Surrogate-model predictions

surrogate hybrid DFT (HSE06) gives the nitrogen–nitrogen complex (N(i)–N(i)) in monoclinic HfO2 (remark: shallow levels aren't counted) an ε(-2/-4) − Ev of 4.1 eV.